# A fitted model's guesses

Q: What does ML-r2SCAN with hybrid band edges give for amorphous Be0.5Si0.5O1.09N0.27 on GaN (remark: a learned potential made the glass; this method failed a lab check)?
A: The electron barrier is 3.49 eV.

Q: What does ML-r2SCAN with hybrid band edges give for 4H-SiC covered by Tb2Se3 (remark: a learned potential made the glass; this method failed a lab check; 4f levels left out)?
A: The electron barrier is -0.08 eV.